ML-DFT (r2SCAN) predicts that amorphous Sr40Si34Al26 oxide (remark: a learned potential made the glass) has an estimated band gap Eg including band-tail states of 4.18 eV. ML-r²SCAN with HSE06 band edges predicts that a substitutional copper impurity at the calcium site in calcium gallium phosphide (Ca₃Ga₂P₄) (C2/c) (remark: further charges may be stable) has an acceptor ionization energy (0/−) of 0.04 eV. ML-r²SCAN with HSE06's shift predicts that amorphous Ir63Ge37 oxide (remark: a learned potential made the glass; this method failed a lab check) has an estimated Tauc gap of 3.82 eV. ML-HSE06 + spin-orbit coupling gives the interface of InGaAs (In fraction 0.3125) with Al₀.₆₂₅Ga₀.₃₇₅As₀.₆₈₇₅Sb₀.₃₁₂₅, pseudomorphic on Al₀.₆₈₇₅Ga₀.₃₁₂₅As₀.₆₂₅Sb₀.₃₇₅(001) (remark: this method failed a lab check) a conduction band step from In₀.₃₁₂₅Ga₀.₆₈₇₅As to Al₀.₆₂₅Ga₀.₃₇₅As₀.₆₈₇₅Sb₀.₃₁₂₅ of 0.88 eV. ML-DFT (r2SCAN) gives a neutral boron vacancy in magnesium boride (Mg₅B₄) (P6̄m2) (in the boron-rich limit) an E_form of 1.96 eV. ML-DFT (r2SCAN) predicts that the Ba-Pd-In compound BaPd₃In₄ (R3̄m) has an ωp of 4.84 eV. ML-r²SCAN+rVV10 predicts that amorphous Te-Sb-As (10 at.% Sb and 5 at.% As, balance Te) (remark: a learned potential made the glass) has a density ρ of 5.78 g/cm3. ML-r²SCAN with HSE06 band edges predicts that a tin antisite on the lanthanum site in lanthanum tin oxide (La₄Sn₃O₁₂) (P1) (at the chemical potential limit most favorable to the defect) (remark: further charges may be stable) has an E_form (EF at midgap) of 0.58 eV. ML-r²SCAN with HSE06 band edges predicts that a substitutional hafnium impurity at the lutetium site in lutetium bismuth oxide (LuBi₃O₆) (P31c) (at the chemical potential limit most favorable to the defect) (remark: further charges may be stable) has an E_form (EF at midgap) of -0.32 eV. ML-HSE06 + spin-orbit coupling predicts that the interface of In₀.₂₅Al₀.₁₈₇₅Ga₀.₅₆₂₅As with In₀.₂₅Al₀.₆₂₅Ga₀.₁₂₅As, pseudomorphic on Ge(110) (remark: this method failed a lab check) has a valence band step from In₀.₂₅Al₀.₆₂₅Ga₀.₁₂₅As to In₀.₂₅Al₀.₁₈₇₅Ga₀.₅₆₂₅As of 0.25 eV. ML-r²SCAN+rVV10 gives a (011̄5) slab of CsTaSiPd₃Pt₁₂S₂₀ (R3m) a VBM depth below vacuum of 5.15 eV. ML-r²SCAN+rVV10 predicts that Ba10CS8 (P321) has a formation energy from the elements of -2.05 eV per atom. ML-DFT (r2SCAN) gives lithium niobium tungsten silicide (Li₃Nb₃W₄Si₂₀) (P2/m) a formation energy from the elements of -0.30 eV per atom. ML-r²SCAN, quasi-harmonic to first order predicts that Ba₂La₂LuScO₈ (P2₁2₁2₁) has a r2SCAN-calculated average linear thermal expansivity at T = 300 K of 10.2 ppm/K. ML-r²SCAN+D3 predicts that amorphous Sb-Te-Ge-Si (29 at.% Te, 15 at.% Ge and 10 at.% Si, balance Sb) (remark: a learned potential made the glass) has a form. energy of 0.06 eV per atom. ML-DFT (r2SCAN) gives the Ba-In-Al compound BaInAl (Pnma) a formation energy from the elements of -0.42 eV per atom.